Calculated results with some random noise added

Q: What does approximate hybrid DFT (HSE06) give for B on Si's site next to interstitial Cu in α-quartz SiO2 (P3221)?
A: The binding energy (positive if they attract) (between neutral defects) is 6.32 eV.

Q: What does approximate hybrid DFT (HSE06) give for interstitial Fe complexed with Au at a substitutional site (Feᵢ–Au_Si) in Si?
A: The binding energy (positive if they attract) (Au_Si(-1) + Fe_i(0) → Au_Si–Fe_i(-1)) is 0.65 eV.

Q: What does approximate hybrid DFT (HSE06) give for a Mg-for-Si substitution complexed with a Mg-for-Si substitution (Mg_Si–Mg_Si) in β-Si₃N₄ (remark: Mg_Si–Mg_Si(-4) may not be converged)?
A: The binding energy (positive if they attract) (Mg_Si(-2) + Mg_Si(-2) → Mg_Si–Mg_Si(-4)) is -2.61 eV.

Q: What does approximate hybrid DFT (HSE06) give for a Si-for-Hf substitution complexed with a La-for-Hf substitution (Si_Hf–La_Hf) in ZrHfO₄ (Pc, #7) (compositionally ordered alloy) (remark: La_Hf–Si_Hf(-1) can rearrange into a lower defect)?
A: The binding energy (positive if they attract) (Fermi level at mid-gap) is 0.36 eV.

Q: What does approximate hybrid DFT (HSE06) give for Y on Ca's site next to interstitial F in CaF2 (Fm-3m)?
A: The binding energy (positive if they attract) (Y_Ca(+1) + F_i(0) → Y_Ca–F_i(+1)) is -0.2 eV.

Task: estimate the approximate hybrid DFT (HSE06) result for Ge on Si's site next to interstitial H in 4H-SiC (P63mc).
Answer: binding energy (positive if they attract) (between neutral defects) -0.36 eV

Q: What does approximate hybrid DFT (HSE06) give for a N-for-O substitution complexed with a Mg-for-Al substitution (N_O–Mg_Al) in theta-Al₂O₃ (C2/m, #12)?
A: The binding energy (positive if they attract) (Mg_Al(0) + N_O(+2) → Mg_Al–N_O(+2)) is 1.44 eV.

Q: What does approximate hybrid DFT (HSE06) give for the O self-interstitial complexed with a Si-for-In substitution (Oᵢ–Si_In) in bixbyite In₂O₃?
A: The binding energy (positive if they attract) (Fermi level at the host's own trapped hole's level) is 0.05 eV.

Q: What does approximate hybrid DFT (HSE06) give for a Mg-for-Ga substitution complexed with a C-for-O substitution (Mg_Ga–C_O) in monoclinic Ga₂O₃?
A: The binding energy (positive if they attract) (between neutral defects) is 1.45 eV.

Task: estimate the approximate hybrid DFT (HSE06) result for N on O's site next to a vacancy of O in wurtzite ZnO (P63mc).
Answer: binding energy (positive if they attract) (between neutral defects) 0.8 eV

Task: estimate the approximate hybrid DFT (HSE06) result for a vacancy of La next to a vacancy of O in rhombohedral LaAlO3 (R-3c).
Answer: binding energy (positive if they attract) (v_La(-2) + v_O(+2) → v_La–v_O(0)) 0.91 eV

Task: estimate the approximate hybrid DFT (HSE06) result for N on C's site next to a vacancy of C in C (Fd-3m).
Answer: binding energy (positive if they attract) (N_C(+1) + v_C(0) → N_C–v_C(+1)) 1.9 eV

Q: What does approximate hybrid DFT (HSE06) give for a Sr-for-Hf substitution complexed with a Sc-for-Hf substitution (Sr_Hf–Sc_Hf) in monoclinic HfO₂ (P2₁/c, #14) (remark: the host may rearrange around Sc_Hf–Sr_Hf(0); the host may rearrange around Sr_Hf(+1))?
A: The binding energy (positive if they attract) (Sc_Hf(-1) + Sr_Hf(+1) → Sc_Hf–Sr_Hf(0)) is 1.24 eV.

Q: What does approximate hybrid DFT (HSE06) give for a N-for-O substitution complexed with an Al-for-Zr substitution (N_O–Al_Zr) in monoclinic ZrO₂ (remark: the host may rearrange around Al_Zr–N_O(0))?
A: The binding energy (positive if they attract) (Al_Zr(-1) + N_O(+1) → Al_Zr–N_O(0)) is 1.12 eV.

Task: estimate the approximate hybrid DFT (HSE06) result for a Mo-for-W substitution complexed with a Cl-for-Se substitution (Mo_W–Cl_Se) in 2H-WSe₂.
Answer: binding energy (positive if they attract) (between neutral defects) 0.51 eV

Task: estimate the approximate hybrid DFT (HSE06) result for an O-for-S substitution complexed with a Nb-for-W substitution (O_S–Nb_W) in tungstenite (WS₂) (P6₃/mmc, #194).
Answer: binding energy (positive if they attract) (Nb_W(-1) + O_S(0) → Nb_W–O_S(-1)) 0.38 eV

Task: estimate the approximate hybrid DFT (HSE06) result for Cd on Ga's site next to S on P's site in zinc-blende GaP (F-43m).
Answer: binding energy (positive if they attract) (between neutral defects) 3.3 eV

Task: estimate the approximate hybrid DFT (HSE06) result for a vacancy of Ga next to interstitial F in wurtzite GaN (P63mc) (remark: v_Ga–F_i can rearrange into a lower defect; F_i can rearrange into a lower defect).
Answer: binding energy (positive if they attract) (v_Ga(0) + F_i(+1) → v_Ga–F_i(+1)) 3.2 eV

Q: What does approximate hybrid DFT (HSE06) give for a monovacancy complexed with Ga at a substitutional site (Va_Ge–Ga_Ge) in Ge?
A: The binding energy (positive if they attract) (Ga_Ge(-1) + v_Ge(-2) → Ga_Ge–v_Ge(-3)) is -0.1 eV.

Task: estimate the approximate hybrid DFT (HSE06) result for interstitial H complexed with a vacant B site (Hᵢ–Va_B) in zinc-blende BAs.
Answer: binding energy (positive if they attract) (Fermi level at mid-gap) 2.73 eV

Task: estimate the approximate hybrid DFT (HSE06) result for interstitial F complexed with a Sn-for-In substitution (Fᵢ–Sn_In) in ZnGaInO₄ (P2/m, #10) (compositionally ordered alloy) (remark: Sn_In–F_i(0) is lower with its parts further apart; Sn_In–F_i can rearrange into a lower defect; F_i can rearrange into a lower defect).
Answer: binding energy (positive if they attract) (Fermi level at mid-gap) 0.5 eV

Q: What does approximate hybrid DFT (HSE06) give for a Si-for-Al substitution complexed with a Si-for-Al substitution (Si_Al–Si_Al) in AlAs?
A: The binding energy (positive if they attract) (Fermi level at the valence band's top) is -0.61 eV.

Q: What does approximate hybrid DFT (HSE06) give for a Ti-for-Mo substitution complexed with a N-for-S substitution (Ti_Mo–N_S) in molybdenite (MoS₂) (P6₃/mmc, #194)?
A: The binding energy (positive if they attract) (N_S(0) + Ti_Mo(-1) → N_S–Ti_Mo(-1)) is 0.12 eV.

Task: estimate the approximate hybrid DFT (HSE06) result for a Zr-for-Y substitution complexed with a Hf-for-Y substitution (Zr_Y–Hf_Y) in cubic Y₂O₃ (Ia-3, #206).
Answer: binding energy (positive if they attract) (between neutral defects) 0.15 eV